Surrogate-model predictions

Within ML-estimated r2SCAN, substitutional Cl on the N sublattice diffusing with a N vacancy in charge state +3 in wurtzite GaN is found to have a migration energy of 4.02 eV.
The nearest-neighbour pair of the Nb-on-Al substitution and an extra Fe atom between lattice sites in θ-Al2O3 was studied in surrogate HSE06, where its complex binding energy, Nb_Al(+2) + Fe_i(+1) → Nb_Al–Fe_i(+3) equals -1.01 eV.
A Ba_In substitution next to magnesium at a gallium site in InGaZnO4 (P2/m) (an ordered alloy) was studied in ML-predicted HSE06 (remark: shallow levels aren't counted), where its -1/-2 level relative to the VBM equals 1.22 eV.
A tin atom occupying a boron site next to tin in place of one boron atom in cubic BN was studied in surrogate HSE06, where its binding energy evaluated at the valence band's top equals -1.33 eV.
Within ML-estimated HSE06, the Na_i defect in the first coordination shell of Sb at a site normally held by Si in diamond cubic Si (Fd-3m) is found to have an energy lowering upon pairing, Sb_Si(+1) + Na_i(+1) + 2 e⁻ → Sb_Si–Na_i(0) of -0.05 eV.
The 1NN complex of B on the Si sublattice with the As_Si substitutional defect in α-quartz SiO2 (P3221) was studied in ML-HSE06, where its binding energy (positive if they attract) (As_Si(+1) + B_Si(-1) → As_Si–B_Si(0)) equals 1.44 eV.
Na replacing a Sn atom paired with Se at an O site in rutile SnO2 was studied in surrogate HSE06, where its binding energy of the pair in charge state +1 equals 4.33 eV.
Lithium in place of one hafnium atom next to selenium replacing an oxygen atom in monoclinic HfO2 (P21/c) was studied in ML-HSE06, where its binding energy at E_F = the conduction band's bottom equals 1.09 eV.
The Ga_Y-Ge_Y complex in bixbyite Y2O3 was studied in ML-estimated HSE06 (remark: shallow levels aren't counted), where its +1/-1 charge-state transition energy above the VBM equals 3.7 eV.
Within ML-predicted HSE06, one Zn atom in place of a host Ge atom adjacent to Se on the Ge sublattice in germanium is found to have a binding energy (positive if they attract) (Se_Ge(+2) + Zn_Ge(-2) → Se_Ge–Zn_Ge(0)) of 1.61 eV.
Substitutional O on the C sublattice diffusing with a C vacancy carrying total charge 0 in diamond was studied in surrogate r2SCAN, where its hopping barrier for long-range diffusion equals 6.55 eV.
One Ga atom in place of a host Ge atom and an extra Cu atom between lattice sites on neighbouring sites in rutile GeO2 was studied in ML-HSE06, where its binding energy (positive if they attract) (Ga_Ge(-1) + Cu_i(+2) → Ga_Ge–Cu_i(+1)) equals 1.06 eV.
Within surrogate HSE06, Hf on Zn's site next to Sc on Zn's site in zinc-blende ZnS is found to have a binding energy when E_F lies at mid-gap of -0.69 eV.
In on the Zr sublattice adjacent to the Y_Zr substitutional defect in zircon, ZrSiO4 was studied in estimated HSE06, where its binding energy in the neutral charge state equals 0.4 eV.
Cadmium substituting for gallium beside carbon on the arsenic site in zinc-blende GaAs was studied in ML-predicted HSE06, where its fixed-charge binding energy for C_As(-1) + Cd_Ga(-1) → C_As–Cd_Ga(-2) equals -0.25 eV.
Within ML-HSE06, N on Si's site next to Ru on Si's site in 4H-SiC (remark: shallow levels aren't counted) is found to have a +1/0 level, VBM-referenced of 1.57 eV.
Vanadium migration by the interstitial mechanism in LiTaO3 (R3c) (rhombohedral, charge +2) was studied in ML-predicted DFT-r2SCAN, where its migration barrier equals 2.14 eV.
The Ti_Ga-Mn_i pair in In0.5Ga0.5As, with In and Ga in alternate (001) planes (the real alloy is mostly random) was studied in ML-HSE06, where its binding energy (positive if they attract) (Fermi level at the valence band's top) equals -0.39 eV.
The first-neighbour pair formed by Si on the Ga sublattice and substitutional Mo on the Ga site in beta-Ga2O3 (C2/m) was studied in surrogate HSE06, where its neutral complex dissociation energy equals 0 eV.
Within surrogate HSE06, the Cl_S-F_S pair in bulk 2H-MoS2 (remark: shallow levels aren't counted) is found to have a ε(+1/0) − E_V of 0.62 eV.
The 1NN complex of K at an interstitial site with a single Sn atom replacing La in rhombohedral LaAlO3 (R-3c) was studied in ML-predicted HSE06, where its pair binding energy for a Fermi level at the valence band's top equals 0.21 eV.
Within ML-estimated HSE06, Al on Hf's site next to W on Si's site in hafnon, HfSiO4 (remark: shallow levels aren't counted) is found to have a +1/0 ionization level above the VBM of 3.89 eV.
The C_Mg-Ge_Mg pair in B1 MgO was studied in ML-predicted HSE06 (remark: shallow levels aren't counted), where its thermodynamic charge transition level (-2/-3) from the valence band equals 6.16 eV.
Mo replacing an Al atom next to an extra, interstitial H atom in zinc-blende AlAs was studied in ML-HSE06 (remark: shallow levels aren't counted), where its transition level for +1/0 relative to the VBM equals 0.82 eV.